Approximate values from a learned model for materials that may not exist (not first-principles results):

ML-r2SCAN+rVV10 predicts that the ML bismuth oxychloride/zirconium nitride (100) interface has a rigid work of separation of 1.0 J/m^2.